Machine-learning estimates, not calculations

We ran ML-estimated r2SCAN+rVV10 on Fm-3m Co2MnSi(110) on Pa-3 FeS2(100) (remark: this method failed a lab check: work of separation) and found that its ideal work of separation is 2.05 J m⁻².

We ran ML-estimated r2SCAN+rVV10 on cubic CoAl(100) covered by hexagonal YCo5(11-21) and found that its ideal work of separation is 4.83 J m⁻².

When P42/mnm MnF2(110) on Fm-3m SrTe(100) is calculated with ML-estimated r2SCAN+rVV10, the ideal work of separation is 0.64 J m⁻².

We ran ML-estimated r2SCAN+rVV10 on cubic BaZrO3(110) covered by orthorhombic ThS2(100) and found that its ideal work of separation is 1.14 J m⁻².